Machine-learning estimates for known or invented materials

[ML-r2SCAN with HSE06 band edges] Ca3W2O9 [C2/c], native oxygen interstitial, in the growth that favours it most (remark: further charges may be stable): defect formation energy at mid-gap = 2.5 eV
[ML-r2SCAN with HSE06 band edges] zinc metagermanate [R3c], platinum interstitial, in the growth that favours it most (remark: further charges may be stable): defect formation energy at mid-gap = 4.2 eV
[ML-r2SCAN+rVV10 with HSE06 band edges] ScSb3S6 [P21/m], Sc on Sb's site, in the growth that favours it most (remark: further charges may be stable): defect formation energy at mid-gap = 0.3 eV
[ML-r2SCAN with HSE06 band edges] Mg2CoTaO6 [Fm-3m], tantalum-on-magnesium antisite defect, in the growth that favours it most (remark: further charges may be stable): defect formation energy at mid-gap = 1.1 eV
[ML-r2SCAN+rVV10 with HSE06 band edges] Ca2Bi2Se5 [P-3m1], antimony substitutional on bismuth, in the growth that favours it most (remark: further charges may be stable): defect formation energy at mid-gap = 0.2 eV
[ML-r2SCAN with HSE06 band edges] BaZrN2 [P4/nmm], carbon substitutional on nitrogen, in the growth that favours it most (remark: further charges may be stable): defect formation energy at mid-gap = 1.8 eV
[ML-r2SCAN+rVV10 with HSE06 band edges] RbHg2AlSe4 [I222], vacancy on the aluminum sublattice, in the growth that favours it most (remark: further charges may be stable): defect formation energy at mid-gap = 1.5 eV
[ML-r2SCAN+rVV10 with HSE06 band edges] AgCdAlTe3 [C222], fluorine substitutional on tellurium, in the growth that favours it most (remark: further charges may be stable): defect formation energy at mid-gap = 2.2 eV
[an ML model of the study of a defect (r2SCAN, against HSE06's band edges)] mazorite (tribasic barium phosphate), carbon substitutional on phosphorus (remark: further charges may be stable): defect formation energy E_f (EF at midgap, most favorable chemical potentials) = 0.9 eV
[ML-r2SCAN with HSE06 band edges] NaTl3W2O8 [P-3m1], nitrogen substitutional on oxygen, in the growth that favours it most (remark: further charges may be stable): defect formation energy at mid-gap = 2.5 eV
[ML-r2SCAN with HSE06 band edges] Cu2ScGaO4 [P-3m1], chlorine substitutional on oxygen, in the growth that favours it most (remark: further charges may be stable): defect formation energy at mid-gap = 2.8 eV
[ML-r2SCAN with HSE06 band edges] kesterite Ag2ZnGeSe4, praseodymium substitutional on silver, in the growth that favours it most (remark: further charges may be stable): defect formation energy at mid-gap = 2.0 eV
[ML-r2SCAN with HSE06 band edges] Li6Hg3Tm4Se12 [R3], Li on Tm's site, in the growth that favours it most (remark: further charges may be stable): defect formation energy at mid-gap = 0.5 eV
[ML-r2SCAN with HSE06 band edges] Sr3LaWN5 [Cmcm], vacancy on the lanthanum sublattice, in the growth that favours it most (remark: further charges may be stable): defect formation energy at mid-gap = 4.4 eV
[ML-r2SCAN with HSE06 band edges] zinc monosulfide [F-43m], tin substitutional on sulfur, in the growth that favours it most (remark: further charges may be stable): defect formation energy at mid-gap = 3.1 eV
[ML-r2SCAN with HSE06 band edges] Sb2SiS6 [C2/c], tellurium substitutional on antimony, in the growth that favours it most (remark: further charges may be stable): defect formation energy at mid-gap = 0.6 eV
[ML-r2SCAN with HSE06 band edges] SmZrO2N [Pmn21], Bi on N's site, in the growth that favours it most (remark: further charges may be stable): defect formation energy at mid-gap = 4.7 eV
[an ML model of the study of a defect (r2SCAN, against HSE06's band edges, with one trapped carrier's self-interaction removed)] InAlO3 [P6_1], magnesium substitutional on aluminum (remark: further charges may be stable): defect formation energy E_f (EF at midgap, most favorable chemical potentials) = 1.4 eV
[an ML model of the study of a defect (r2SCAN+rVV10, against HSE06's band edges)] Cu5Be2B5Te12 [I-4], interstitial H (remark: further charges may be stable): defect formation energy E_f (EF at midgap, most favorable chemical potentials) = 1.0 eV
[ML-r2SCAN with HSE06 band edges] gallium sesquioxide [C2/m], iron substitutional on gallium, in the growth that favours it most (remark: further charges may be stable): defect formation energy at mid-gap = 0.3 eV
[ML-r2SCAN with HSE06 band edges] CdMgSi2P4 [I-4], barium substitutional on magnesium, in the growth that favours it most (remark: further charges may be stable): defect formation energy at mid-gap = 2.3 eV
[ML-r2SCAN+rVV10 with HSE06 band edges] MgZnSe2 [P-4m2], hydrogen interstitial, in the growth that favours it most (remark: further charges may be stable): defect formation energy at mid-gap = 1.9 eV
[ML-r2SCAN with HSE06 band edges] SrCuAs [P6_3/mmc], sodium substitutional on strontium, in the growth that favours it most (remark: further charges may be stable): defect formation energy at mid-gap = -0.4 eV
[an ML model of the study of a defect (r2SCAN, against HSE06's band edges)] Al7BN8 [Cm], lithium interstitial (remark: further charges may be stable): defect formation energy E_f (EF at midgap, most favorable chemical potentials) = 0.4 eV
[ML-r2SCAN+rVV10 with HSE06 band edges] MgCdZn2Se4 [I-42m], In on Cd's site, in the growth that favours it most (remark: further charges may be stable): defect formation energy at mid-gap = -0.2 eV
[ML-r2SCAN with HSE06 band edges] Ca5Al2P6 [Pbam], germanium substitutional on phosphorus, in the growth that favours it most (remark: further charges may be stable): defect formation energy at mid-gap = 0.9 eV
[ML-r2SCAN with HSE06 band edges] Cu2AlBSe4 [I-4], nickel substitutional on aluminum, in the growth that favours it most (remark: further charges may be stable): defect formation energy at mid-gap = -0.1 eV
[ML-r2SCAN with HSE06 band edges] chalcopyrite BeSnP2, vacancy on the phosphorus sublattice, in the growth that favours it most (remark: further charges may be stable): defect formation energy at mid-gap = 1.6 eV
[ML-r2SCAN with HSE06 band edges] Sr3AlAs3 [Cmce], native arsenic interstitial, in the growth that favours it most (remark: further charges may be stable): defect formation energy at mid-gap = 1.9 eV
[ML-r2SCAN+rVV10 with HSE06 band edges] BaAsSe3 [P21/c], P on Se's site, in the growth that favours it most (remark: further charges may be stable): defect formation energy at mid-gap = 2.3 eV
[an ML model of the study of a defect (r2SCAN+rVV10, against HSE06's band edges, with one trapped carrier's self-interaction removed)] MgHgTe2 [P-4m2], Cr on Mg's site (remark: further charges may be stable): defect formation energy E_f (EF at midgap, most favorable chemical potentials) = 0.9 eV
[ML-r2SCAN with HSE06 band edges] Sr2GaNbO6 [I4/m], titanium substitutional on niobium, in the growth that favours it most (remark: further charges may be stable): defect formation energy at mid-gap = -0.9 eV